A fitted model's guesses for possibly hypothetical materials.

| Formula | Symmetry | System | Theory | Result |
|---|---|---|---|---|
| Co₅O (cobalt oxide) | P4/mmm, no. 123 | - | ML-r2SCAN | transport spin polarization 27 % |
| ordered AlGe₄Te₈.₅Se₃.₅ | Pm, no. 6 | - | ML-r²SCAN+rVV10 | magnetization M 0.000 Bohr magnetons per atom |
| Ce3 Cl27 Ge1 Mn6 Rb1 | Amm2, no. 38 | - | ML-r²SCAN+rVV10 | mean atomic volume 26.5 Å³ per atom |
| Sc-W compound ScW | Fd-3m, no. 227 | - | ML-r2SCAN | longitudinal wave velocity 4.52 km s⁻¹ |
| TaH₁₉C₁₅O₅ | I-42d, no. 122 | - | ML-r²SCAN + spin-orbit coupling | conduction-band spin splitting Δ_c 0.1 meV |
| Ca1 H1 Na1 O4 Ti1 | P2₁, no. 4 | at 300 K | ML-r2SCAN | median lifetime of the phonons responsible for heat conduction 2.66 ps |
| K2LiAlF6 | Fm-3m | - | ML-r2SCAN | maximum phonon frequency 654 cm-1 |
| Cu₈Ca₂Ge (copper calcium germanide) | C2/m, no. 12 | - | ML-r2SCAN | imaginary dielectric function ε_2 (interband only) at 5 eV 5.14 |
| YMnZnBiO6 | I-4m2 | - | ML-r²SCAN+U shifted to the HSE06 gap | optical anisotropy Δn in the long-wavelength limit 0.075 |
| tetragonal ZnGa₂Te₄ (100)/monoclinic SrBi₂O₄ (100) interface | - | - | ML-r²SCAN+rVV10 with HSE06 band edges | conduction band offset ΔE_c (positive if lower in SrBi₂O₄) -2.16 eV |
| Ca₂Er₂O₅ (calcium erbium oxide) | P-3m1, no. 164 | - | ML-r2SCAN | electron Fröhlich parameter α_e 2.69 |
| Sr-Cd-Sn compound SrCd₄Sn₂ | P4₂/mnm, no. 136 | - | ML-r2SCAN | electronic DOS at the Fermi energy 0.301 per eV per atom |
| Mg2YTaO6 | R3 | - | ML-r²SCAN + spin-orbit coupling | magnitude of the valence-band spin splitting 19.78 meV |
| RuP₃ (ruthenium phosphide) | P-1, no. 2 | - | ML-r2SCAN | binding energy of the hole polaron 12.8 meV |
| Ba1 Hf1 Nb2 O11 Os2 | P-1, no. 2 | - | ML-r2SCAN | electron effective mass m_e* along the c direction 3.8 m_e |
| Pd2Sc | Pnma | neutral Pd vacancy, Pd-rich | ML-r2SCAN | ΔE_f without atomic relaxation 1.87 eV |